These calculated values have been blurred a little, so none is exact

beta-gallium sesquioxide, Ti–Al complex (Ti_{Ga}–Al_{Ga}) by approximate HSE06 => binding energy (positive if they attract) (Al_Ga(0) + Ti_Ga(+1) → Al_Ga–Ti_Ga(+1)) 0.11 eV
cubic diamond (carbon), S–Ge complex (S_{C}–Ge_{C}) by approximate HSE06 => binding energy (positive if they attract) (Fermi level at the conduction band's bottom) -0.31 eV
monoclinic zirconium(IV) oxide (P21/c), C–C complex (C_{O}–C_{O}) by approximate HSE06 (remark: a level of C_O–C_O may be missing) => binding energy (positive if they attract) (C_O(-2) + C_O(+2) → C_O–C_O(0)) 4.98 eV
ZnTe (zinc telluride), vacancy–Cl complex (V_{Zn}–Cl_{Te}) by approximate HSE06 => binding energy (positive if they attract) (Cl_Te(+1) + v_Zn(-2) → Cl_Te–v_Zn(-1)) 0.99 eV
α-quartz silicon(IV) oxide (P3221), Hf–Ga complex (Hf_{Si}–Ga_{Si}) by approximate HSE06 (remark: Ga_Si–Hf_Si(-1) is lower with its parts further apart) => binding energy (positive if they attract) (Ga_Si(-1) + Hf_Si(0) → Ga_Si–Hf_Si(-1)) -0.55 eV
argutite (germanium(IV) oxide), Sb–F complex (Sb_{Ge}–F_{O}) by approximate HSE06 => binding energy (positive if they attract) (Fermi level at the conduction band's bottom) 0.1 eV
bixbyite diindium trioxide (Ia-3), F–N complex (F_{i}–N_{O}) by approximate HSE06 (remark: N_O–F_i(0) can rearrange into a lower defect; the host may rearrange around N_O–F_i(0); N_O–F_i can rearrange into a lower defect; F_i can rearrange into a lower defect) => binding energy (positive if they attract) (N_O(+1) + F_i(-1) → N_O–F_i(0)) 0.6 eV
hexagonal La2O3 (P-3m1), Hf on La's site next to interstitial O by approximate HSE06 => binding energy (positive if they attract) (Hf_La(+1) + O_i(-2) → Hf_La–O_i(-1)) 0.98 eV
4H-carborundum (P63mc), F–Be complex (F_{C}–Be_{Si}) by approximate HSE06 => binding energy (positive if they attract) (between neutral defects) 6.1 eV
diamond-cubic Ge (Fd-3m), In on Ge's site next to Si on Ge's site by approximate HSE06 => binding energy (positive if they attract) (Fermi level at mid-gap) 0.24 eV
ZrSiO4 (zirconium(IV) silicate) (I41/amd), vacancy–P complex (V_{Si}–P_{Si}) by approximate HSE06 (remark: P_Si–v_Si can rearrange into a lower defect; v_Si can rearrange into a lower defect) => binding energy (positive if they attract) (P_Si(+1) + v_Si(-4) → P_Si–v_Si(-3)) 1.28 eV
CdTe (cadmium(II) telluride), Na–Cl complex (Na_{Cd}–Cl_{Te}) by approximate HSE06 => binding energy (positive if they attract) (Fermi level at the valence band's top) 0.97 eV